| Crystal | Symmetry | Method | Lowest plasma frequency [eV] |
|---|---|---|---|
| La₃MgIr₈ | R3m | ML-r²SCAN | 2.32 |
| Mn₅PdIn | P4/mmm | ML-r²SCAN | 3.15 |
| ScTaCu₄Ge₂ | P4/mmm | ML-r²SCAN | 3.68 |
| Pd₇SnAs₂Se₂ | I4/mmm | ML-r²SCAN | 1.28 |
| Nb2MnAl3 | R-3m | ML-r²SCAN | 1.85 |
| C₄Rh₃Ir | P4/mmm | ML-r²SCAN | 4.90 |
| Sr₂RuPdC | P4/mmm | ML-r²SCAN | 2.29 |
| Sc₁₅Ga₂Mo₃O₅ | Cmcm | ML-r²SCAN | 1.15 |